Predictions of a model fitted to DFT for real and hypothetical materials

Calculations on intermetallic WCu7 in Fm-3m, No. 225 with ML-r²SCAN yield a largest phonon frequency in the Brillouin zone of 256 cm^-1.
Calculations on SrBr2 in P-62m with ML-r²SCAN+rVV10 yield a largest phonon frequency in the Brillouin zone of 179 cm^-1.
Calculations on yttrium sulfide (Y5S4) in Pnma, No. 62 with ML-r²SCAN yield a largest phonon frequency in the Brillouin zone of 315 cm^-1.
Calculations on copper cadmium gold sulfide (Cu2CdAu4S4) in Ibam, No. 72 with ML-r²SCAN yield a largest phonon frequency in the Brillouin zone of 380 cm^-1.
Calculations on Sn3S3N2 in Cmc21, No. 36 with ML-r²SCAN yield a largest phonon frequency in the Brillouin zone of 896 cm^-1.
Calculations on Pr5As2O10Cl in C2/m, No. 12 with ML-r²SCAN yield a largest phonon frequency in the Brillouin zone of 784 cm^-1.
With ML-r²SCAN, we obtain for Zr3O3N2 in Cmcm, No. 63 a largest phonon frequency in the Brillouin zone of 826 cm^-1.
With ML-r²SCAN, we obtain for silver manganese niobium sulfide (AgMn2NbS4) in P-42m, No. 111 a largest phonon frequency in the Brillouin zone of 394 cm^-1.